Estimates for ideal, clean interfaces

| Formula | Functional | Remark | Result |
|---|---|---|---|
| tetragonal Cu2CdSiTe4(001) on an orthorhombic RuP2(101) substrate | ML-r2SCAN+rVV10 | - | work per unit area to separate the interface into two free surfaces 1.2 J/m^2 |
| AlB2-type YbSi2(10-11) on a cubic AlAs(110) substrate | ML-r2SCAN+rVV10 | this method failed a lab check: work of separation | work per unit area to separate the interface into two free surfaces 1.29 J/m^2 |
| hexagonal C(0001) on a B2 TiRe(100) substrate | ML-r2SCAN+rVV10 | - | work per unit area to separate the interface into two free surfaces 2.04 J/m^2 |
| trigonal TiSe2(0001) on a grossite CaAl4O7(100) substrate | ML-r2SCAN+rVV10 | this method failed a lab check: work of separation | work per unit area to separate the interface into two free surfaces 0.33 J/m^2 |
| perovskite Ti3AlN(110) on a fcc Pd(100) substrate | ML-r2SCAN+rVV10 | - | work per unit area to separate the interface into two free surfaces 5.52 J/m^2 |
| Al-ended Ta2AlC(0001) (211 MAX type)/Rh(001) interface | ML-r2SCAN+rVV10 | this method has passed no lab check, and failed one on pairs that react | reversible work per unit area to separate the interface into two free surfaces 5.67 J/m^2 |
| Fm-3m AcH2(110) on Fd-3m ZnGa2O4(110) | ML-r2SCAN+rVV10 | this method failed a lab check: work of separation | work per unit area to separate the interface into two free surfaces 2.75 J/m^2 |
| Pnma PtGe(011) on R-3m TlErS2(0001) | ML-r2SCAN+rVV10 | this method failed a lab check: work of separation | work per unit area to separate the interface into two free surfaces 0.38 J/m^2 |
| L12 VRh3(100) on a tetragonal WB(112) substrate | ML-r2SCAN+rVV10 | - | work per unit area to separate the interface into two free surfaces 5 J/m^2 |
| Fd-3m MgCu2(110) on Pm-3m CuAu3(111) | ML-r2SCAN+rVV10 | - | work per unit area to separate the interface into two free surfaces 2.72 J/m^2 |
| orthorhombic Ru5Si3(010) on a cubic YbHg(100) substrate | ML-r2SCAN+rVV10 | - | work per unit area to separate the interface into two free surfaces 2.91 J/m^2 |
| NaCl-type NdTe(100) on a X1-La2SiO5(010) substrate | ML-r2SCAN+rVV10 | this method failed a lab check: work of separation | work per unit area to separate the interface into two free surfaces 0.83 J/m^2 |
| tetragonal BaWO4(101) on a hexagonal BaNiO3(10-10) substrate | ML-r2SCAN+rVV10 | - | work per unit area to separate the interface into two free surfaces 0.65 J/m^2 |
| cubic PbS(110) on a cubic BeS(110) substrate | ML-r2SCAN+rVV10 | - | work per unit area to separate the interface into two free surfaces 0.37 J/m^2 |
| β-YSF(0001) on a cubic CaSe(100) substrate | ML-r2SCAN+rVV10 | - | work per unit area to separate the interface into two free surfaces 0.87 J/m^2 |
| cubic ZrRu(110) on an orthorhombic YGe(010) substrate | ML-r2SCAN+rVV10 | - | work per unit area to separate the interface into two free surfaces 2.88 J/m^2 |
| cubic Laves phase PrPt2(110) on a perovskite PrScO3(100) substrate | ML-r2SCAN+rVV10 | this method failed a lab check: work of separation | work per unit area to separate the interface into two free surfaces 1.76 J/m^2 |
| antifluorite K2S(110) on a cubic BeSe(100) substrate | ML-r2SCAN+rVV10 | - | work per unit area to separate the interface into two free surfaces 1.17 J/m^2 |
| trigonal Ni2In3(0001) on a trigonal TiTe2(0001) substrate | ML-r2SCAN+rVV10 | - | work per unit area to separate the interface into two free surfaces 0.74 J/m^2 |
| tetragonal MgH2(100) on an orthorhombic SnS(100) substrate | ML-r2SCAN+rVV10 | - | work per unit area to separate the interface into two free surfaces 0.24 J/m^2 |
| cubic SrS(100) on an orthorhombic GaO2H(100) substrate | ML-r2SCAN+rVV10 | - | work per unit area to separate the interface into two free surfaces 0.56 J/m^2 |
| tetragonal NbP(001) on an orthorhombic CrB(111) substrate | ML-r2SCAN+rVV10 | - | work per unit area to separate the interface into two free surfaces 4.74 J/m^2 |
| I41/a CaMoO4(101) on Pnma YCuS2(100) | ML-r2SCAN+rVV10 | - | work per unit area to separate the interface into two free surfaces 0.75 J/m^2 |
| In(101) on O-ended PdCoO2(0001) (delafossite structure) | ML-r2SCAN+rVV10 | this method has passed no lab check, and failed one on pairs that react | reversible work per unit area to separate the interface into two free surfaces 2.75 J/m^2 |